Please note that all values here are machine-learned estimates of the indicated method's results, not actual calculations or measurements. Some random noise has been added.

Note on Pt(001) on Li-terminated LiAlO2(101) (γ-LiAlO2 type) with sulfur at a dose of 9.6e14 cm^-2 where the two meet (remark: not checked against measurements): interfacial work of separation with ML-predicted r2SCAN meta-GGA is about 0.3 J/m2.
In the ML-predicted r2SCAN meta-GGA description of the Ag(111)/TiN(110) (rock salt type) boundary decorated with aluminum at 2/3 monolayer coverage (remark: not checked against measurements), the interfacial work of separation (both surfaces relaxed, impurity retained by the one that binds it more strongly) is 2.2 J/m2.
At the ML-predicted r2SCAN meta-GGA level, the interfacial work of separation for a film of CuPd(110) on YF3(001) (β-YF3 type) with oxygen impurities at 1.3e15 cm⁻² at the interface (remark: not checked against measurements) is 0.74 J/m2.
Property: work of separation; system: a layer of Be(0001) on a substrate of NiSi2(110) (fluorite type) with 11.0 atoms/nm² of chlorine sandwiched between them (remark: this method has passed no lab check, and failed one on pairs that react); ML-predicted r2SCAN+rVV10 value: 0.6 J/m2.
For reference, the ML-predicted r2SCAN+rVV10 work of separation for the Cu(001)/TiSi-terminated Ti5Si3(10-11) (Mn5Si3 type) boundary decorated with 1.3e15 atoms/cm² of hydrogen (remark: this method has passed no lab check, and failed one on pairs that react) is about 2.0 J/m2.
Using ML-predicted r2SCAN meta-GGA, we find that the separation energy per unit area (after relaxation, impurity kept on the side that minimizes the energy) for the interface between CuPd(110) and PbF2(111) (fluorite type) containing boron impurities at 5.0e14 cm⁻² (remark: not checked against measurements) is 0.53 J/m2.
Within the ML-predicted r2SCAN+rVV10 approximation, the work of separation for the Pd(001)-on-ZnO(10-10) (wurtzite type) interface carrying boron impurities at 1.3e15 cm⁻² (remark: this method failed a lab check: a work of adhesion's change between two substrates) takes the value 2.5 J/m2.
The ML-predicted r2SCAN+rVV10 result for the work of separation of the Al(001)-on-SrVO3(110) (cubic perovskite type) interface carrying 9.7e14 atoms/cm² of nitrogen (remark: this method has passed no lab check, and failed one on pairs that react) is 1.9 J/m2.
With the ML-predicted r2SCAN meta-GGA functional, the interfacial work of separation for Cr(110)/Zr-terminated Zr2SnC(0001) (211 MAX type) with 8.2 atoms/nm² of oxygen between film and substrate (remark: not checked against measurements) works out to 2.1 J/m2.
